Machine-learning estimates for materials that may not exist (not simulated directly):

1. Ca2Pd2Cu (Immm): ML-DFT (r2SCAN) ε2 at 0.5 eV excluding the intraband (Drude) term 35.0